{"compound": "Bi", "space_group": "R-3m", "system": "dilute As solute", "method": "ML-r2SCAN+rVV10", "heat of solution with respect to the pure elemental solute [eV]": 0.3}
{"compound": "Rh₂OS₂", "space_group": "No. 160", "system": "(112̄0) slab", "method": "ML-DFT (r2SCAN)", "E_ads(F) from r2SCAN [eV]": -0.5}